compound & space group & method & bulk modulus [GPa] \\
\hline
RbSbO$_{3}$ & R$\bar{3}$ & ML-DFT (r2SCAN) & 73 \\
Cs4VSe4 & I41/acd & ML-DFT (r2SCAN) & 15.6 \\
NaTiVO5 & C2 & ML-DFT (r2SCAN) & 81 \\
Co3InLaS2 & R-3m & ML-DFT (r2SCAN) & 95 \\